Ba0.5Ca0.5Sn0.5Ti0.5O3/BiGa0.25Sc0.75O3 heterojunction grown on LaScO3(001) by an ML model of a dielectric-dependent hybrid with spin–orbit coupling (remark: this method failed a lab check) -> barrier height for electrons going from Ba0.5Ca0.5Sn0.5Ti0.5O3 to BiGa0.25Sc0.75O3 -0.20 eV
Fm-3m KBr(100) on F-43m InP(111)A, fit 4 by ML-r2SCAN+rVV10 with HSE06 band edges -> barrier height for holes going from KBr to InP -2.60 eV
amorphous 61.3Al2O3·19.4WO3·19.4SnO2 by ML-r2SCAN with HSE06's shift (remark: a learned potential made the glass; this method failed a lab check) -> estimated optical gap E_opt from Tauc extrapolation 4.33 eV
Ni70Nb17Mo13 amorphous alloy by ML-r2SCAN (remark: a learned potential made the glass; the modulus is about 15% above a fully relaxed glass's) -> Young's modulus (Y) 142 GPa